ML estimates for materials that may not exist:

CeNi<sub>4</sub>B in P6/mmm, (11-21) face by ML-r2SCAN → work function 3.80 eV
Fe(110)/1L-InSe by ML-r²SCAN+rVV10 with HSE06 band edges (remark: this method failed a lab check) → electron barrier 0.65 eV
Rb3As5O9 in P31m, neutral O vacancy, O-rich by ML-r2SCAN → defect formation energy 2.83 eV
Ba<sub>7</sub>CaGe<sub>2</sub>O<sub>12</sub> in R32 by ML-r2SCAN (remark: without LO-TO splitting) → top optical phonon 674 cm-1
TlBO<sub>3</sub> in Pnma by ML-r2SCAN → electronic permittivity 4.49
non-crystalline MoWSi (atomic ratio Mo:W:Si = 19:7:74) by ML-r2SCAN (remark: a learned potential made the glass; the modulus is about 15% above a fully relaxed glass's) → Young's modulus 148 GPa
PaFeAl in P-62m by ML-r2SCAN → bulk modulus 111 GPa
Y2CoNi3Si4 in P-4m2 by ML-OFR2 → estimated band gap 0.00 eV
β-Al0.75In0.5Ga0.75O3/β-AlIn0.5Ga0.5O3 on β-Ga2O3(010) by an ML model of a dielectric-dependent hybrid+SOC (remark: this method failed a lab check) → electron barrier from the first layer into the second 0.08 eV
Zr<sub>2</sub>Ag contact on In<sub>2</sub>AsP(001) by ML-r2SCAN → interface energy -1.27 J/m²
Ba<sub>2</sub>Zn<sub>2</sub>Mg<sub>2</sub>Mn<sub>2</sub>As<sub>2</sub>Te<sub>5</sub> in I-4m2, (001) face by ML-r²SCAN+rVV10 → surface energy 0.69 J/m2
cubic MgPd(110) deposited on hexagonal KSnAs(10-10) by ML-r²SCAN+rVV10 with HSE06 band edges (remark: this method failed a lab check) → electron barrier 0.86 eV
a-CaTiW (atomic ratio Ca:Ti:W = 61:32:7) by ML-r2SCAN (remark: a learned potential made the glass; the modulus is about 15% above a fully relaxed glass's) → Young's modulus 24.0 GPa
YMgAu2Al2 in P-3m1, (0001) surface by ML-r2SCAN → work function 3.12 eV
Cd(0001) on a zinc blende-structured BAs(110) substrate by ML-r²SCAN+rVV10 with HSE06 band edges → electron barrier 1.46 eV
interface of In<sub>0.625</sub>Ga<sub>0.375</sub>As with InAs<sub>0.25</sub>Sb<sub>0.75</sub>, (110) orientation, at the in-plane lattice constant of InP<sub>0.1875</sub>Sb<sub>0.8125</sub> by ML-HSE06+SOC (remark: this method failed a lab check) → hole barrier from the first layer into the second -0.16 eV
ZrSnGe in P4/nmm by ML-r2SCAN → estimated band gap 0.00 eV
TiVSnGeAu2 in P4/nmm, (001) surface by ML-r2SCAN → work function 4.62 eV
non-crystalline Si–Al–B–O–N (30.5 at.% Si, 6.4 at.% Al, 3.2 at.% B, 28.7 at.% O and 31.1 at.% N) by ML-r²SCAN+rVV10 (remark: a learned potential made the glass) → density 2.75 g/cm³
Fe<sub>2</sub>RhCo<sub>6</sub> in C2/m by ML-r2SCAN → estimated band gap 0.00 eV
Rh<sub>5</sub>Sb<sub>4</sub> in I4/m, Rh diffusing interstitially, path: the easiest by ML-r²SCAN on a learned potential's paths → migration barrier 0.86 eV
c-BN(100)/orthorhombic CaZrO<sub>3</sub>(010) heterojunction by ML-r²SCAN+rVV10 with HSE06 band edges → valence offset (film less substrate) 1.98 eV
Y<sub>2</sub>RuGa in P4/mmm, (111) face by ML-r²SCAN+rVV10 → work function 3.48 eV
non-crystalline La–Ti–O (36.2 at.% La, 3.1 at.% Ti and 60.6 at.% O) by ML-r²SCAN with HSE06's shift (remark: a learned potential made the glass; this method failed a lab check) → estimated Tauc gap 4.72 eV
GdAu<sub>3</sub>O<sub>6</sub> in C2/m by ML-r2SCAN → electronic permittivity by r2SCAN 6.35
trigonal SrMg<sub>2</sub>Bi<sub>2</sub>(10-11)/half-Heusler LiAlSi(110) stack by ML-r²SCAN+rVV10 (remark: this method failed a lab check) → work of separation 0.71 J/m²
BaAgSeF in P4/nmm, neutral Se vacancy, Se-rich by ML-r2SCAN → defect formation energy 2.54 eV
MgSc2Se4 in Fd-3m, Li on Mg's site by ML-r²SCAN with HSE06 band edges (remark: further charges may be stable) → transition level above valence band (0/-1) 0.09 eV
In0.4375Ga0.5625As/In0.0625Ga0.9375P0.25Sb0.75 on In0.5Al0.5As(001) by ML-HSE06+SOC (remark: this method failed a lab check) → hole barrier from the first layer into the second -0.56 eV
Ca<sub>4</sub>Ir<sub>6</sub>O<sub>19</sub> in I23 by ML-r2SCAN → shear modulus 37.1 GPa
amorphous Ge41Si19Se40 by ML-HSE06 (remark: a learned potential made the glass) → estimated gap without tail states 1.77 eV
interface of KTa<sub>0.25</sub>Nb<sub>0.75</sub>O<sub>3</sub> with La<sub>0.5</sub>Y<sub>0.5</sub>LuO<sub>3</sub>, (001) orientation, at the in-plane lattice constant of SrZr<sub>0.75</sub>Sn<sub>0.25</sub>O<sub>3</sub> by an ML model of a dielectric-dependent hybrid+SOC (remark: this method failed a lab check) → electron barrier from the first layer into the second 3.74 eV